Al1 Co7 In7 Mg1 Y21 [No. 215] by ML-r²SCAN -> states at the Fermi level 0.614 per eV per atom
rhodium hydride (RhH) [No. 98] by ML-r²SCAN -> states at the Fermi level 0.562 per eV per atom
As1 La1 P1 Ru2 [No. 107] by ML-r²SCAN -> states at the Fermi level 0.479 per eV per atom
copper palladium phosphide (Cu₅Pd₄P) [No. 123] by ML-r²SCAN -> states at the Fermi level 0.314 per eV per atom
Pu-Co-Cu-Pt compound Pu₂Co₃Cu₃Pt₉ [No. 160] by ML-r²SCAN -> states at the Fermi level 0.655 per eV per atom
Sr-Pd-Ga compound Sr₄PdGa [No. 11] by ML-r²SCAN -> states at the Fermi level 0.712 per eV per atom
Ag2 O8 Pd1 [No. 12] by ML-r²SCAN -> states at the Fermi level 0.311 per eV per atom
Al10 Ba1 Cu4 Mo4 Si3 [No. 65] by ML-r²SCAN -> states at the Fermi level 0.258 per eV per atom
yttrium vanadium germanide (Y₂V₃Ge₄) [No. 62] by ML-r²SCAN -> states at the Fermi level 0.375 per eV per atom
Hf-V-Sn compound HfV₂Sn₈ [No. 12] by ML-r²SCAN -> states at the Fermi level 0.414 per eV per atom
Ba-Mg-Pt-In compound BaMgPt₂In [No. 119] by ML-r²SCAN -> states at the Fermi level 0.431 per eV per atom
Ag6 Al3 Ba4 La15 Pd1 [No. 111] by ML-r²SCAN -> states at the Fermi level 1.01 per eV per atom
Ag1 Cu2 Mg18 Ni2 Sn1 [No. 160] by ML-r²SCAN -> states at the Fermi level 0.342 per eV per atom
B1 C3 La3 [No. 63] by ML-r²SCAN -> states at the Fermi level 0.0536 per eV per atom
B11 Nb6 P1 Sb3 [No. 38] by ML-r²SCAN -> states at the Fermi level 0.250 per eV per atom
Ag24 Al1 Ge16 Ir7 [No. 65] by ML-r²SCAN -> states at the Fermi level 0.288 per eV per atom
Sc-Au-Ti compound Sc₂Au₂Ti [No. 139] by ML-r²SCAN -> states at the Fermi level 0.610 per eV per atom
Ca-Cu-Ag-Ir compound Ca₉Cu₉Ag₂Ir₁₂ [No. 119] by ML-r²SCAN -> states at the Fermi level 0.517 per eV per atom
Al-Co-Cu-Au compound Al₃CoCu₅Au₁₇ [No. 139] by ML-r²SCAN -> states at the Fermi level 0.309 per eV per atom
lanthanum cobalt germanide (LaCo₃Ge₂) [No. 194] by ML-r²SCAN -> states at the Fermi level 0.693 per eV per atom
Ti-Mg-Al compound Ti₄MgAl₃ [No. 123] by ML-r²SCAN -> states at the Fermi level 0.604 per eV per atom
HfSc2CoCu2Al3 [Amm2] by ML-r²SCAN -> states at the Fermi level 0.75 per eV per atom
hafnium niobium tin boride (HfNb₂Sn₄B₂) [No. 5] by ML-r²SCAN -> states at the Fermi level 0.321 per eV per atom
Cu13 In6 Rh42 Sb7 Zr1 [No. 123] by ML-r²SCAN -> states at the Fermi level 0.709 per eV per atom